compound; method; remark; formation energy E_f [eV atom⁻¹]
amorphous Ti85Si15 oxide; ML-r²SCAN+rVV10; a learned potential made the glass; -3.23
amorphous (SiO2)0.53(MgO)0.24(GeO2)0.23; ML-r²SCAN+rVV10; a learned potential made the glass; -2.65
amorphous B90Zr10; ML-DFT (r2SCAN); a learned potential made the glass; -0.13
amorphous (HfO2)0.758(La2O3)0.211(Ta2O5)0.031; ML-r²SCAN+rVV10; a learned potential made the glass; -3.74